Rough figures, taken from calculations and perturbed at random.

Property: binding energy for Al(Ge) (q = +1) + Si(Ge) (q = 0) ⇌ (Al(Ge)-Si(Ge)) (q = +1) (energy cost of separating the pair); system: the Al(Ge)–Si(Ge) pair in quartz-type germanium dioxide; approximate HSE value: 0.0 eV.
Approximate HSE | zinc sitting on aluminum or indium sites where the In0.5Al0.5As layer meets the underlying InP(001) (1.43 × 10¹⁴ atoms per square centimeter) | dopant energy on the Al sublattice deep inside In0.5Al0.5As, relative to the primary interface site | 0.0 eV
Approximate r²SCAN predicts the solute-vacancy binding energy (positive when binding is favorable) for the Mn–vacancy pair moving on the Mo sublattice in bcc molybdenum (Im-3m) to be about -0.02 eV.
If you need the energy per unit area to separate the interface into unrelaxed slabs for the In (001)–1L SnSe2 interface, approximate r²SCAN+rVV10 gives 1.06 J/m2.
For the ΔEv (MgWO4 relative to InSb) of P2/c MgWO4 (010) on F-43m InSb (110), approximate r²SCAN+rVV10 with HSE06 band edges yields -2.71 eV.
In the case of Mg on Zr's site next to interstitial H in monoclinic ZrO2 (P21/c), the metastable Ec − ε(0/-) from approximate HSE is about 3.97 eV.
Going by approximate r²SCAN with HSE06 band edges, the n-type barrier height for ScNiSi on 6H-SiC(000-1) (remark: this method failed its lab check) should be 0.9 eV.
The predicted ε(-/2-) − Ev for the C(N)–Mg(Si) pair in beta-silicon nitride (remark: C_N–Mg_Si can rearrange into a lower defect), using approximate PBE0, is 3.0 eV.
This section concerns the In–vacancy pair moving on the Ta sublattice in bcc tantalum (Im-3m), whose Q (diffusion) in approximate r²SCAN is 3.8 eV.
Checked the approximate HSE migration barrier height along [0 0 1] for Ge(i) migration in zircon-type ZrSiO4 (I41/amd, q=0) and got 0.27 eV.
What does approximate HSE give for the Em (3D) of F(i) migration in zinc-blende boron arsenide (F-43m, q=-1)? 1.2 eV.
This section concerns N_Ge or N_Si at the Si0.5Ge0.5/Si(110) interface (1.19 × 10¹⁴ atoms per square centimeter) (remark: another sort of site lies lower; the alloy is an ordered stand-in), whose impurity energy at the interface relative to the Si interior in approximate r²SCAN is about -0.14 eV.
In the case of the Al(Ti)–Mg(Ti) pair in rutile (titanium dioxide) (remark: sensitive to the host's soft mode), the metastable Ec − ε(-/2-) from approximate HSE is 2.6 eV.
The table lists the approximate r²SCAN Em (3D) for Ti(i) migration in zinc-blende ZnSe (F-43m, q=+1, unpaired electrons: 3) (remark: The search reached its limit of time before it had tried every likely hop, so a lower path is likelier than usual; If the spin changes on the way, to 1 unpaired electrons, the barrier in r2SCAN could be as low as 1.28 eV) as about 1.36 eV.
According to approximate dielectric-dependent hybrid + spin-orbit coupling, the ΔEv (LaAl0.5In0.5O3 relative to SrTiO3) for the junction between LaAl0.5In0.5O3 and SrTiO3 on a (001) SrTiO3 substrate equals -0.45 eV.
For the Mg(Si)–Mg(Si) pair in 4H-silicon carbide (remark: Mg_Si–Mg_Si can rearrange into a lower defect), we find the approximate HSE binding energy for neutral pair from neutral constituents (energy cost of separating the pair) to be about -0.01 eV.
The approximate r²SCAN number for the segregation energy E_seg from the In0.5Ga0.5As interior of Zn in place of Al, Ga or In at the interface of In0.5Al0.5As on In0.5Ga0.5As(001) (1.44×10¹⁴ per cm²) is -0.1 eV.
